Surrogate-model predictions for possibly hypothetical materials.

Ti5Si4 [P41212] was studied in ML-r²SCAN, where its bulk modulus B equals 152 GPa.